Neural-network predictions (not calculations)

Q: What does ML-r2SCAN+rVV10 give for a-Al0.65Si0.35O1.552N0.082 (remark: a learned potential made the glass)?
A: The formation energy is -2.99 eV atom⁻¹.

Task: estimate the ML-DFT-r2SCAN result for an isolated Sr solute atom in face-centered cubic Zn.
Answer: heat of solution ΔH_sol from the pure element 1.08 eV

Q: What does ML-DFT-r2SCAN give for the (10-10) Y6PtTe2 surface (space group P-62m)?
A: The WF is 3.08 eV.

Task: estimate the ML-r2SCAN+rVV10 result for Fm-3m Cu(110)/Pnma ScAlO3(110) (remark: this method failed a lab check).
Answer: work of separation (WoS) 1.38 J m-2

Q: What does ML-r2SCAN+rVV10 give for P-62m Pd2Si(0001)/Pm-3m BaNbO3(100) (remark: this method failed a lab check)?
A: The work of separation (WoS) is 1.87 J m-2.

Task: estimate the ML-r2SCAN+rVV10 result for a-Si78H22 (1.986 g/cm3) (remark: a learned potential made the glass).
Answer: tensile modulus 76 GPa

Task: estimate the ML-DFT-r2SCAN result for La7Sc2Ni3Ag6Rh (space group Imm2).
Answer: plasma frequency 2.43 eV

Q: What does ML-DFT-r2SCAN give for amorphous Fe68Co25Y7 (remark: a learned potential made the glass)?
A: The formation energy is 0.07 eV atom⁻¹.

Q: What does ML-DFT-r2SCAN give for a-Si39Ag7Se54 (remark: a learned potential made the glass)?
A: The static relative permittivity εr is 9.4.

Task: estimate the ML-r2SCAN+rVV10 result for MgIn2S4 (space group I-4).
Answer: isotropic average of the lattice thermal conductivity tensor at room temperature without isotopic disorder (phonon Boltzmann equation, r2SCAN meta-GGA) 6.5 W/(m·K)

Q: What does ML-DFT-r2SCAN give for HfFe5O6 (space group C2221)?
A: The intrinsic resistivity at 300 K is 73 μΩ·cm.

Task: estimate the ML-DFT-HSE06 result for LiMnNb2O4F (space group P-6c2).
Answer: predicted energy band gap 2.16 eV

Task: estimate the ML-DFT-r2SCAN result for Er2Ti2GaSb3As2 (space group P-3m1).
Answer: plasma frequency 2.30 eV

Task: estimate the ML-DFT-HSE06 result for amorphous Mg58Si42 oxynitride with 39% N (remark: a learned potential made the glass).
Answer: predicted band gap including tail states 3.87 eV

Task: estimate the ML-r2SCAN with HSE06 band edges result for a HfRh3/AlGaN2(10-10) stack (remark: this method failed a lab check).
Answer: n-type Schottky barrier 2.04 eV

Q: What does ML-r2SCAN with HSE06 band edges give for a N atom occupying an O lattice site (N_O) in ScAlO3 (space group Pnma) (remark: further charges may be stable)?
A: The trap level Et − Ev (0/1-) is 2.22 eV.

Q: What does ML-r2SCAN+rVV10 with HSE06 band edges give for P63/mmc PtSn(10-10) on top of R-3m Ba2NF(0001) (remark: this method failed a lab check)?
A: The n-type Schottky barrier is 1.31 eV.

Task: estimate the ML-r2SCAN+rVV10 result for 1L GaS in contact with ZrC(100).
Answer: rigid work of separation 0.50 J m-2

Task: estimate the ML-r2SCAN with HSE06's shift result for a-Si0.81La0.14Al0.05O0.953N0.635 (remark: a learned potential made the glass; this method failed a lab check).
Answer: predicted Tauc bandgap Eg 5.06 eV

Q: What does ML-r2SCAN+rVV10 give for 1L WSSe (S side down) in contact with Rh(110)?
A: The rigid work of separation is 1.63 J m-2.

Task: estimate the ML-r2SCAN+U result for a neutral O vacancy defect (Vac_O) in Li2NiTi4O4(PO4)4 (space group P1) (in the oxygen-rich limit).
Answer: E_f 4.63 eV

Task: estimate the ML-r2SCAN+rVV10 result for CoIn2Se4 (space group I-4).
Answer: electron band mass 1.07 m0

Task: estimate the ML-DFT-r2SCAN result for BaPd4Ge2 (space group Cmmm).
Answer: ΔHf -0.59 eV atom⁻¹

Task: estimate the ML-DFT-HSE06 result for CuF2 (space group P-1).
Answer: high-frequency relative permittivity 2.51

Q: What does ML-DFT-r2SCAN give for GdRh2Si2 (space group I4/mmm)?
A: The bulk modulus B is 161 GPa.

Task: estimate the ML-HSE06 + SOC result for the Si0.46875Ge0.4375Sn0.09375–Si0.9375Ge0.0625 heterointerface, pseudomorphic on Si0.25Ge0.75(001) (remark: this method failed a lab check).
Answer: conduction-band edge of Si0.9375Ge0.0625 above that of Si0.46875Ge0.4375Sn0.09375 -0.53 eV

Task: estimate the ML-DFT-r2SCAN result for a neutral P vacancy defect (Vac_P) in YC4P12 (space group Im-3) (in the phosphorus-rich limit).
Answer: E_f 0.75 eV

Task: estimate the ML-r2SCAN, without spin-orbit coupling result for Mg3Be8La6SnSiN16 (space group P3m1).
Answer: electron band mass 0.83 m0

Q: What does ML-r2SCAN+rVV10 give for amorphous Si51Hf37Mo12 oxynitride with 30% N (remark: a learned potential made the glass)?
A: The density ρ is 5.63 g/cm³.

Q: What does ML-DFT-r2SCAN give for a-Ge44As34S16Te6 (remark: a learned potential made the glass)?
A: The static relative permittivity εr is 21.3.

Q: What does ML-DFT-HSE06 give for Li on Mg's site in Y2MgPtO6 (space group P21/c) (remark: further charges may be stable)?
A: The trap level Et − Ev (0/1-) is 0.42 eV.

Q: What does ML-r2SCAN with HSE06 band edges give for a vanadium atom occupying an Y lattice site in YBS3O12 (space group C2/c) (remark: further charges may be stable)?
A: The trap level Et − Ev (1+/0) is 1.56 eV.